Machine-learning estimates, not calculations

Formula  Functional  Ideal work of separation (W_sep) [J m-2]
I-42m Ag2ZnSnS4(001) on R3m MoS2(0001)  estimated r2SCAN+rVV10  0.39